## LaTi10CuN10 [P-4n2, no. 118]
ML-DFT-LDA results
predicted band gap: 0.00 eV